Estimates, from a fitted model

For each compound: ML-estimated formation enthalpy [eV/atom]; ML-estimated shear modulus [GPa]
Br2O7, 0.10 9
AlC2, 0.19 75
Cu8GeTe6, -0.14 22
Nb0.74Mo0.26, -0.07 49
Li2S5, -0.64 11
Mo2N0.04C0.96, -0.13 140
FeBN2, -0.51 100
AgIn3, -0.04 10
Bi3Mn (Pnma, #62), -0.04 14
BiFe (P213), 0.15 31
Ga2Ni, -0.34 44
Zr3Co4Ge4 (Immm), -0.69 100
Al0.8B0.2Sb, -0.12 35
GePt2, -0.39 54
Hf2.71Zr0.29N1.74, -1.52 120
BiS0.04Se0.96I, -0.36 11
AuTa2, -0.10 79
NaK3Te2, -1.19 8
MnFe2S4, -0.68 29
Ga3Eu, -0.50 37
Pr3Nd13O24, -3.73 55
Fe0.83Cu0.17Cr2S4, -0.75 39
Mg3Br2, -1.04 15
Ni2AuTi, -0.40 67
Pt0.6Mg0.4O2, -1.17 80
Na8Fe2Sn3O13, -1.90 51
Pb6V6Dy, -0.06 59
CsZnCl3, -1.88 6.9
Ir3Ti2Dy2O13, -2.37 72
Co4MnGe3, -0.27 76
CrNa3Cl6, -1.83 10
LaNaTl2Br6, -1.63 7.4